Estimated by a model fitted to DFT

compound  functional  remark  work of separation [J/m²]
NiB(111) (Cmcm)/Th3Sb4(110) (I-43d) stack  ML-estimated r2SCAN+rVV10  this method failed a lab check: work of separation  1.88
Ni(111) on Li2SiO3(100) (lithium metasilicate structure)  ML-estimated r2SCAN+rVV10  this method failed a lab check: a work of adhesion's change between two substrates  0.63
NiGe(001) (Pnma)/Fe2B(001) (I4/mcm) stack  ML-estimated r2SCAN+rVV10  -  3.6
V3Sn(100) (Pm-3n)/MnSb(10-10) (P6_3/mmc) stack  ML-estimated r2SCAN+rVV10  -  2.72
W(110) on CdF2(111) (fluorite structure)  ML-estimated r2SCAN+rVV10  this method failed a lab check: a work of adhesion's change between two substrates  1.38
Pb(100) (Fm-3m)/LaPd3(110) (Pm-3m) stack  ML-estimated r2SCAN+rVV10  -  2.36
P63/mcm Zr5Si3(0001) on Fm-3m PbF2(111)  ML-estimated r2SCAN+rVV10  this method failed a lab check: work of separation  1.82
MgSiAs2(101) (I-42d)/AgAlO2(10-10) (P6_3/mmc) stack  ML-estimated r2SCAN+rVV10  -  1.17
Hf2Te(100) (C2/m)/Fe3Al2Si4(010) (Cmcm) stack  ML-estimated r2SCAN+rVV10  -  2.55
C2/m NbSb2(20-1) on P42/mnm MoO2(100)  ML-estimated r2SCAN+rVV10  -  0.68
Cs2P3(111) (Fmmm)/CdS(10-10) (P6_3mc) stack  ML-estimated r2SCAN+rVV10  -  0.42
CaTi2O4(001) (Cmcm)/AlGaN2(010) (Pmc2_1) [wurtzite (10-10)] stack  ML-estimated r2SCAN+rVV10  this method failed a lab check: work of separation  2.56
Be(10-11) (P6_3/mmc)/YZn(110) (Pm-3m) stack  ML-estimated r2SCAN+rVV10  -  2.62
ZrO2(111) (Fm-3m)/BeSe(111)A (F-43m) stack  ML-estimated r2SCAN+rVV10  -  1.81
NiO(100) (Fm-3m)/ZnSe(100) (F-43m) stack  ML-estimated r2SCAN+rVV10  -  0.94
V3Si(111) (Pm-3n)/In(101) (I4/mmm) stack  ML-estimated r2SCAN+rVV10  -  2.81
BeSe(111)A (F-43m)/Ge2As2Te5(0001) (P-3m1) stack  ML-estimated r2SCAN+rVV10  -  0.3
MnAs(10-10) (P6_3/mmc)/Ta2C(01-11) (P-3m1) stack  ML-estimated r2SCAN+rVV10  -  2.57
LaPd3(100) (Pm-3m)/Sr2Sn(001) (Pnma) stack  ML-estimated r2SCAN+rVV10  this method failed a lab check: work of separation  2.21
Pnma Ni3B(010) on P63mc AlN(10-10)  ML-estimated r2SCAN+rVV10  this method failed a lab check: work of separation  2.83
LaH2(111) (Fm-3m)/NdAlO3(0001) (R-3c) stack  ML-estimated r2SCAN+rVV10  this method failed a lab check: work of separation  1.21
MoSi2(101) (I4/mmm)/SrCaGe(101) (Pnma) stack  ML-estimated r2SCAN+rVV10  this method failed a lab check: work of separation  1.89
R-3m NaInSe2(01-12) on P-3m1 MgI2(0001)  ML-estimated r2SCAN+rVV10  -  0.17
Ba(110) on BaF2(111) (fluorite structure)  ML-estimated r2SCAN+rVV10  this method failed a lab check: a work of adhesion's change between two substrates  0.44